Pnma ThS2(001) on Pmc21 AlGaN2(100) [wurtzite (11-20)] / ML-r2SCAN+rVV10 with HSE06 band edges / valence-band offset (film minus the substrate): 0.92 eV
Ba2PdF6 (100) on GaAs (110) / ML-r2SCAN+rVV10 with HSE06 band edges / valence-band offset (film minus the substrate): -3.25 eV
Pnma CsPbBr3(010) on R-3 Y6WO12(10-11), fit 3 / ML-r2SCAN+rVV10 with HSE06 band edges / valence-band offset (film minus the substrate): 2.35 eV
P4/nmm AcOBr(001) on Cmce Ba2PdF6(100) / ML-r2SCAN+rVV10 with HSE06 band edges / valence-band offset (film minus the substrate): 0.84 eV
tetragonal GeO2 (100) on Mg3Sb2 (10-11) / ML-r2SCAN+rVV10 with HSE06 band edges / valence-band offset (film minus the substrate): -4.02 eV
Ca2Ge (100) on PbF2 (111) / ML-r2SCAN+rVV10 with HSE06 band edges / valence-band offset (film minus the substrate): 4.31 eV
P-3m1 La2O3(0001) on Pa-3 MgSe2(100) / ML-r2SCAN+rVV10 with HSE06 band edges / valence-band offset (film minus the substrate): -1.39 eV
Cmc21 Sr2Nb2O7(010) on P4/nmm LaOF(100) / ML-r2SCAN+rVV10 with HSE06 band edges / valence-band offset (film minus the substrate): -1.04 eV